Surrogate-model predictions

Crystal & Functional & Remark & Work of separation [J/m²] \\
\hline
P6/mmm TaB2(10-11) on I41/amd Sn(110) & estimated r2SCAN+rVV10 & - & 1.52 \\
TiAlN$_{2}$(110) [rock salt (100)] grown on Si(110) & estimated r2SCAN+rVV10 & this method failed a lab check: work of separation & 1.46 \\
Rh(110) grown on Xe(111) & estimated r2SCAN+rVV10 & this method failed a lab check: work of separation & 0.36 \\
Ta$_{5}$Si$_{3}$(110) grown on ThNi$_{2}$(10$\bar{1}$1) & estimated r2SCAN+rVV10 & - & 3.79 \\
BeSiN$_{2}$(010) grown on Ge$_{2}$ON$_{2}$(010) & estimated r2SCAN+rVV10 & - & 3.95 \\
F-43m BP(111)A on P-3m1 ZrSe2(0001) & estimated r2SCAN+rVV10 & - & 0.64 \\
Im-3m Mo(100) on I4/mcm Mo5Ge3(100) & estimated r2SCAN+rVV10 & - & 3.72 \\
KAuO$_{2}$(001) grown on Hf$_{2}$N$_{2}$S(0001) & estimated r2SCAN+rVV10 & - & 0.31 \\